Sr0.5Ca0.5SnO3/LaAl0.25Sc0.75O3 on K0.5Ag0.5TaO3(001)
functional: an ML model of a dielectric-dependent hybrid+SOC
remark: this method failed a lab check
E$_c$(LaAl$_{0.25}$Sc$_{0.75}$O$_3$) - E$_c$(Sr$_{0.5}$Ca$_{0.5}$SnO$_3$): 2.34 eV

PbZr$_{0.25}$Ti$_{0.75}$O$_3$/KNbO$_3$ heterostructure (substrate: NdGaO$_3$(001))
functional: an ML model of a dielectric-dependent hybrid+SOC
remark: this method failed a lab check
E$_c$(KNbO$_3$) - E$_c$(PbZr$_{0.25}$Ti$_{0.75}$O$_3$): -0.53 eV

β-In0.5Ga1.5O3/β-AlIn0.5Ga0.5O3 on β-AlIn0.25Ga0.75O3(001)
functional: an ML model of a dielectric-dependent hybrid+SOC
remark: this method failed a lab check
E$_c$(β-AlIn$_{0.5}$Ga$_{0.5}$O$_3$) - E$_c$(β-In$_{0.5}$Ga$_{1.5}$O$_3$): 0.46 eV

β-AlIn$_{0.25}$Ga$_{0.75}$O$_3$/β-Al$_{0.5}$In$_{0.25}$Ga$_{1.25}$O$_3$ heterostructure (substrate: β-Al$_{0.75}$Ga$_{1.25}$O$_3$(001))
functional: an ML model of a dielectric-dependent hybrid+SOC
remark: this method failed a lab check
E$_c$(β-Al$_{0.5}$In$_{0.25}$Ga$_{1.25}$O$_3$) - E$_c$(β-AlIn$_{0.25}$Ga$_{0.75}$O$_3$): -0.36 eV

YLuO3/Ba0.5Sr0.5Zr0.5Sn0.5O3 on NdScO3(001)
functional: an ML model of a dielectric-dependent hybrid+SOC
remark: this method failed a lab check
E$_c$(Ba$_{0.5}$Sr$_{0.5}$Zr$_{0.5}$Sn$_{0.5}$O$_3$) - E$_c$(YLuO$_3$): -0.74 eV

Ba$_{0.5}$Sr$_{0.5}$HfO$_3$/SrSnO$_3$ heterostructure (substrate: Ba$_{0.5}$Sr$_{0.5}$TiO$_3$(001))
functional: an ML model of a dielectric-dependent hybrid+SOC
remark: this method failed a lab check
E$_c$(SrSnO$_3$) - E$_c$(Ba$_{0.5}$Sr$_{0.5}$HfO$_3$): -1.74 eV

β-Al0.75Ga1.25O3/β-Al1.5Ga0.5O3 on β-Ga2O3(001)
functional: an ML model of a dielectric-dependent hybrid+SOC
remark: this method failed a lab check
E$_c$(β-Al$_{1.5}$Ga$_{0.5}$O$_3$) - E$_c$(β-Al$_{0.75}$Ga$_{1.25}$O$_3$): 0.64 eV

SrZr$_{0.75}$Sn$_{0.25}$O$_3$/Ca$_{0.5}$Pb$_{0.5}$SnO$_3$ heterostructure (substrate: SrTiO$_3$(001))
functional: an ML model of a dielectric-dependent hybrid+SOC
remark: this method failed a lab check
E$_c$(Ca$_{0.5}$Pb$_{0.5}$SnO$_3$) - E$_c$(SrZr$_{0.75}$Sn$_{0.25}$O$_3$): -1.62 eV